Al6Ga2Te8SeS3 in Cc by ML-r2SCAN+rVV10 and r2SCAN => frequency ω of the strongest infrared-active mode 387 cm⁻¹